* In₀.₈₁₂₅Al₀.₁₂₅Ga₀.₀₆₂₅As/GaSb interface on GaSb(001): ML-HSE06 with spin–orbit coupling (remark: this method failed a lab check) E_v(In₀.₈₁₂₅Al₀.₁₂₅Ga₀.₀₆₂₅As) - E_v(GaSb) -0.57 eV
* GaSb₀.₀₆₂₅As₀.₉₃₇₅/Ge₀.₅₃₁₂₅Si₀.₄₆₈₇₅ interface on Si₀.₅Ge₀.₅(001): ML-HSE06 with spin–orbit coupling (remark: this method failed a lab check) E_v(GaAs₀.₉₃₇₅Sb₀.₀₆₂₅) - E_v(Si₀.₄₆₈₇₅Ge₀.₅₃₁₂₅) 0.06 eV
* In₀.₂₅Ga₀.₇₅As₀.₂₅Sb₀.₇₅/In₀.₅₆₂₅Al₀.₃₁₂₅Ga₀.₁₂₅As₀.₅Sb₀.₅ interface on InAs(001): ML-HSE06 with spin–orbit coupling (remark: this method failed a lab check) E_v(In₀.₂₅Ga₀.₇₅As₀.₂₅Sb₀.₇₅) - E_v(In₀.₅₆₂₅Al₀.₃₁₂₅Ga₀.₁₂₅As₀.₅Sb₀.₅) 0.30 eV
* In₀.₅Al₀.₀₆₂₅Ga₀.₄₃₇₅As/MgTe interface on InP(001): ML-HSE06 with spin–orbit coupling (remark: this method failed a lab check) E_v(In₀.₅Al₀.₀₆₂₅Ga₀.₄₃₇₅As) - E_v(MgTe) 0.51 eV
* Zn0.1875Cd0.3125Mg0.5S/In0.4375Al0.1875Ga0.375As on GaAs(001): ML-HSE06 with spin–orbit coupling (remark: this method failed a lab check) E_v(Zn₀.₁₈₇₅Cd₀.₃₁₂₅Mg₀.₅S) - E_v(In₀.₄₃₇₅Al₀.₁₈₇₅Ga₀.₃₇₅As) -2.00 eV
* Si/Si0.1875Ge0.75S0.0625 on Si0.875Ge0.125(001): ML-HSE06 with spin–orbit coupling (remark: this method failed a lab check) E_v(Si) - E_v(Si₀.₁₈₇₅Ge₀.₇₅S₀.₀₆₂₅) -0.74 eV
* AlSb/AlP0.375Sb0.625 on In0.125Al0.875Sb(001): ML-HSE06 with spin–orbit coupling (remark: this method failed a lab check) E_v(AlSb) - E_v(AlP₀.₃₇₅Sb₀.₆₂₅) 0.01 eV
* Al0.875Ga0.125Sb/Al0.6875Ga0.3125As0.125Sb0.875 on InAs(110): ML-HSE06 with spin–orbit coupling (remark: this method failed a lab check) E_v(Al₀.₈₇₅Ga₀.₁₂₅Sb) - E_v(Al₀.₆₈₇₅Ga₀.₃₁₂₅As₀.₁₂₅Sb₀.₈₇₅) 0.02 eV
* Zn₀.₉₃₇₅Cd₀.₀₆₂₅Se₀.₁₈₇₅Te₀.₈₁₂₅/In₀.₅Al₀.₅As₀.₄₃₇₅Sb₀.₅₆₂₅ interface on GaSb(110): ML-HSE06 with spin–orbit coupling (remark: this method failed a lab check) E_v(Zn₀.₉₃₇₅Cd₀.₀₆₂₅Se₀.₁₈₇₅Te₀.₈₁₂₅) - E_v(In₀.₅Al₀.₅As₀.₄₃₇₅Sb₀.₅₆₂₅) -0.42 eV
* AlP/In0.625Al0.0625Ga0.3125As0.75Sb0.25 on GaSb(110): ML-HSE06 with spin–orbit coupling (remark: this method failed a lab check) E_v(AlP) - E_v(In₀.₆₂₅Al₀.₀₆₂₅Ga₀.₃₁₂₅As₀.₇₅Sb₀.₂₅) -0.65 eV
* In0.25Al0.75As/Zn0.3125Cd0.6875S0.4375Se0.5625 on InP(001): ML-HSE06 with spin–orbit coupling (remark: this method failed a lab check) E_v(In₀.₂₅Al₀.₇₅As) - E_v(Zn₀.₃₁₂₅Cd₀.₆₈₇₅S₀.₄₃₇₅Se₀.₅₆₂₅) 0.78 eV
* Zn₀.₃₁₂₅Hg₀.₆₈₇₅Te/Hg₀.₁₂₅Cd₀.₈₇₅S₀.₁₂₅Te₀.₈₇₅ interface on MgTe(001): ML-HSE06 with spin–orbit coupling (remark: this method failed a lab check) E_v(Hg₀.₆₈₇₅Zn₀.₃₁₂₅Te) - E_v(Hg₀.₁₂₅Cd₀.₈₇₅S₀.₁₂₅Te₀.₈₇₅) 0.32 eV
* GaAs0.1875Sb0.8125/MgS0.5Te0.5 on GaAs(001): ML-HSE06 with spin–orbit coupling (remark: this method failed a lab check) E_v(GaAs₀.₁₈₇₅Sb₀.₈₁₂₅) - E_v(MgS₀.₅Te₀.₅) 1.66 eV
* MgSe/In₀.₅Al₀.₅As₀.₇₅Sb₀.₂₅ interface on InAs(001): ML-HSE06 with spin–orbit coupling (remark: this method failed a lab check) E_v(MgSe) - E_v(In₀.₅Al₀.₅As₀.₇₅Sb₀.₂₅) -1.80 eV
* In₀.₃₁₂₅Al₀.₆₈₇₅As₀.₈₇₅P₀.₁₂₅/GaP₀.₁₈₇₅As₀.₈₁₂₅ interface on GaAs(001): ML-HSE06 with spin–orbit coupling (remark: this method failed a lab check) E_v(In₀.₃₁₂₅Al₀.₆₈₇₅As₀.₈₇₅P₀.₁₂₅) - E_v(GaAs₀.₈₁₂₅P₀.₁₈₇₅) -0.26 eV
* In₀.₂₅Al₀.₁₈₇₅Ga₀.₅₆₂₅As/GaP₀.₄₃₇₅As₀.₅₆₂₅ interface on GaAs(001): ML-HSE06 with spin–orbit coupling (remark: this method failed a lab check) E_v(In₀.₂₅Al₀.₁₈₇₅Ga₀.₅₆₂₅As) - E_v(GaAs₀.₅₆₂₅P₀.₄₃₇₅) 0.12 eV
* In0.5Al0.375Ga0.125P/GaAs0.125P0.875 on GaAs(110): ML-HSE06 with spin–orbit coupling (remark: this method failed a lab check) E_v(In₀.₅Al₀.₃₇₅Ga₀.₁₂₅P) - E_v(GaAs₀.₁₂₅P₀.₈₇₅) -0.38 eV
* Ga₀.₈₇₅In₀.₁₂₅As/AlP₀.₄₃₇₅As₀.₅₆₂₅ interface on GaAs(001): ML-HSE06 with spin–orbit coupling (remark: this method failed a lab check) E_v(In₀.₁₂₅Ga₀.₈₇₅As) - E_v(AlAs₀.₅₆₂₅P₀.₄₃₇₅) 0.79 eV
* AlP₀.₂₅As₀.₇₅/Ga₀.₅₆₂₅Al₀.₄₃₇₅As interface on AlAs₀.₇₅P₀.₂₅(001): ML-HSE06 with spin–orbit coupling (remark: this method failed a lab check) E_v(AlAs₀.₇₅P₀.₂₅) - E_v(Al₀.₄₃₇₅Ga₀.₅₆₂₅As) -0.47 eV
* CdTe₀.₁₂₅Se₀.₈₇₅/Al₀.₆₂₅In₀.₃₇₅As interface on InP(001): ML-HSE06 with spin–orbit coupling (remark: this method failed a lab check) E_v(CdSe₀.₈₇₅Te₀.₁₂₅) - E_v(In₀.₃₇₅Al₀.₆₂₅As) -0.26 eV
* In₀.₁₈₇₅Ga₀.₈₁₂₅As₀.₆₂₅Sb₀.₃₇₅/Mg₀.₆₂₅Hg₀.₃₇₅S interface on InP(001): ML-HSE06 with spin–orbit coupling (remark: this method failed a lab check) E_v(In₀.₁₈₇₅Ga₀.₈₁₂₅As₀.₆₂₅Sb₀.₃₇₅) - E_v(Hg₀.₃₇₅Mg₀.₆₂₅S) 1.74 eV
* InAs₀.₅₆₂₅P₀.₃₁₂₅Sb₀.₁₂₅/In₀.₂₅Al₀.₇₅As₀.₁₈₇₅Sb₀.₈₁₂₅ interface on GaSb(001): ML-HSE06 with spin–orbit coupling (remark: this method failed a lab check) E_v(InAs₀.₅₆₂₅P₀.₃₁₂₅Sb₀.₁₂₅) - E_v(In₀.₂₅Al₀.₇₅As₀.₁₈₇₅Sb₀.₈₁₂₅) -0.20 eV
* Al0.4375Ga0.5625As0.75P0.25/In0.4375Al0.5Ga0.0625P on GaAs(001): ML-HSE06 with spin–orbit coupling (remark: this method failed a lab check) E_v(Al₀.₄₃₇₅Ga₀.₅₆₂₅As₀.₇₅P₀.₂₅) - E_v(In₀.₄₃₇₅Al₀.₅Ga₀.₀₆₂₅P) 0.45 eV
* CdTe₀.₈₇₅Se₀.₁₂₅/CdTe₀.₆₂₅Se₀.₃₇₅ interface on CdTe(110): ML-HSE06 with spin–orbit coupling (remark: this method failed a lab check) E_v(CdSe₀.₁₂₅Te₀.₈₇₅) - E_v(CdSe₀.₃₇₅Te₀.₆₂₅) 0.08 eV